Estimates, from a fitted model

ML-estimated average volume per atom [Å³ per atom]:
NpAs2H2SmO8 | 13.51
intermetallic ThIrGa | 20.5
ThCu2Te2 (thorium copper telluride) | 23.7
SrU11Ge2O38 | 15.21
Al2H14Np4O5N2 (C2/c) | 10.52
LiUPO6 (P21/c) | 13.76
Tl2NpBr6 (thallium neptunium bromide) | 33.4
NiH2UO5 | 11.16
PaBi | 29.2
CsUS3Br | 31.5
Ba3Sn2U4 | 34.7
CoUH4AsN5O3 | 11.76
intermetallic Nb2Pu | 20.4
U3H2OBr12 | 29.3
intermetallic EuThMg | 32.9
Th4Mo5Se6O35 | 14.55
K3.84Ag0.16BaU3O12 | 16.60
Np2Sb3 | 27.1